1. a-In2O3-SiO2-Ga2O3 (molar ratio 50.8:38.7:10.5): ML-r²SCAN+rVV10 (remark: a learned potential made the glass) energy of formation ΔE_f -2.1 eV atom⁻¹
2. MnZn3 (Pm-3m), Zn vacancy migration, path: the easiest: ML-r²SCAN on a learned potential's paths migration energy 0.5 eV
3. Na2BaSi2O6 (P21), (101) surface plane: ML-r²SCAN+U specific surface energy 0.7 J/m^2
4. Pr3Zr3CdC2N (I-4), neutral V(C), C-rich: ML-DFT-r2SCAN formation energy 2.4 eV
5. a-Ta2O5-TiO2-BaO (molar ratio 47.1:36.8:16.2): ML-r²SCAN with HSE06's shift (remark: a learned potential made the glass; this method failed a lab check) estimated Tauc-plot optical bandgap 4.4 eV
6. stack with Bi oxide between amorphous SiO2 and amorphous HfO2 at a coverage of 3.6×10¹⁴ cations/cm²: ML-DFT-r2SCAN (remark: a learned potential made the glass; this method failed a lab check; the HfO2 is largely crystalline) Vth change -0.72 V
7. GdPd2O4 (I41/a): ML-DFT-r2SCAN estimated E_gap 0.0 eV
8. I4/mcm Fe2B(101) on P-1 Nb2Se9(001): ML-r²SCAN+rVV10 with HSE06 band edges (remark: this method failed a lab check) E_c − E_F at the interface 0.8 eV
9. AuIn2 (111)–germanium selenide monolayer interface: ML-r²SCAN+rVV10 with HSE06 band edges (remark: this method failed a lab check) E_c − E_F at the interface 0.8 eV
10. Gd2Er2Si4HgMo3 (Amm2): ML-DFT-r2SCAN bulk modulus B_0 117 GPa
11. RbNdS2 (P63/mmc), (0001) surface: an ML model of the study of adsorption in HSE06 (starting from r²SCAN's structures) energy of adsorption of CO from the Heyd–Scuseria–Ernzerhof (HSE06) functional -0.2 eV
12. Sr16Sn8Ti8P31N (P1): ML-r²SCANh E_f -1.0 eV atom⁻¹
13. Y3W(PO4)4 (P1): ML-DFT-HSE06 estimated E_gap 3.3 eV
14. hexagonal cobalt (0001) contact to zinc-blende beryllium telluride (110): ML-r²SCAN+rVV10 with HSE06 band edges (remark: this method failed a lab check) E_c − E_F at the interface 1.1 eV
15. WRh3/SiGe (100): ML-r²SCAN with HSE06 band edges (remark: this method failed a lab check) E_c − E_F at the interface 0.8 eV
16. Zr4In2BN (P-3m1): ML-DFT-r2SCAN E_f -0.9 eV atom⁻¹
17. interface of In0.625Ga0.375As with In0.3125Al0.6875As grown on In0.625Al0.375P(001): ML-HSE06+SOC (remark: this method failed a lab check) barrier height for holes going from In0.625Ga0.375As to In0.3125Al0.6875As 0.5 eV
18. Zr (P63/mmc), dilute Ag impurity: ML-DFT-r2SCAN solution energy relative to the elemental solute 0.3 eV
19. Zr2Nb3VSi8 (Pbam): ML-DFT-r2SCAN shear modulus μ 121 GPa
20. amorphous Co58Y30Hf12 alloy: ML-DFT-r2SCAN (remark: a learned potential made the glass) energy of formation ΔE_f 0.0 eV atom⁻¹
21. Sr2CuO2IBr (I4mm): ML-DFT-HSE06 estimated E_gap 2.2 eV
22. interface of In0.0625Al0.9375N with Al0.25Ga0.75N grown on In0.25Ga0.75N(10−10): ML-HSE06+SOC (remark: this method failed a lab check) barrier height for electrons going from In0.0625Al0.9375N to Al0.25Ga0.75N -0.6 eV
23. CuSc5S8 (F-43m), at 300 K: ML-r²SCAN+rVV10 isotopically pure κ_ph 5 W/mK
24. interface of AlAs0.5625Sb0.4375 with AlAs0.3125P0.6875 grown on In0.125Ga0.875Sb(001): ML-HSE06+SOC (remark: this method failed a lab check) barrier height for holes going from AlAs0.5625Sb0.4375 to AlAs0.3125P0.6875 0.3 eV
25. PdGe64 (P-43m): ML-DFT-r2SCAN estimated E_gap 0.0 eV
26. a-Se68Ge22Sn10: ML-r²SCAN with HSE06's shift (remark: a learned potential made the glass; this method failed a lab check) estimated Tauc-plot optical bandgap 1.4 eV
27. Ga2AsS4 (P4/nnc): ML-DFT-HSE06 optical permittivity ε_opt 6.6
28. BiGa15Se8S16 (Cm): ML-HSEsol estimated E_gap 2.7 eV
29. Zr4SnS8 (R3c), (11-20) surface plane: ML-DFT-r2SCAN specific surface energy 0.5 J/m^2
30. FePt5Ga2 (P4/mmm), (113) surface plane: ML-DFT-r2SCAN workfunction 5.0 eV
31. HfNbSnB (P-3m1), neutral V(B), B-rich: ML-DFT-r2SCAN formation energy 2.6 eV
32. amorphous La55Cr32Mg13 oxide: ML-DFT-r2SCAN (remark: a learned potential made the glass) static relative permittivity ε_r 19